At the ML model of the study of adsorption in HSE06+D4 (starting from r2SCAN's structures) level, monoclinic ordered AgIn0.5Al0.5Te2(010) in Pc, No. 7 shows an adsorption energy of H by HSE06+D4 of 0.79 eV.
According to ML-r²SCAN, Y8CoCu2 in C2/m has a phonon-limited resistivity at 300 K of 127 μΩ cm.
According to ML-r2SCAN+rVV10 with HSE06 band edges, Pnma BaCl2(001) on Aem2 Bi2TeO5(100) has a valence offset (film less substrate) of -0.85 eV.
At the ML-r²SCAN level, C3H8ClNO2 in P1 shows an electronic permittivity by r2SCAN of 2.45.
At the ML-HSE level, triclinic C13H13NO2Se in P-1, No. 2 shows a predicted band gap of 3.53 eV.
According to ML-r²SCAN, BaFe2B2 in I4/mmm has a predicted band gap of 0.00 eV.
According to ML-r²SCAN, rhombohedral Cu18Ge12HfZr2 in R-3, No. 148 has a predicted band gap of 0.00 eV.
At the ML-r2SCAN+rVV10 with HSE06 band edges level, P63/mmc Zr(10-11) on F-43m AlAs(110) (remark: this method failed a lab check) shows an electron barrier of 0.67 eV.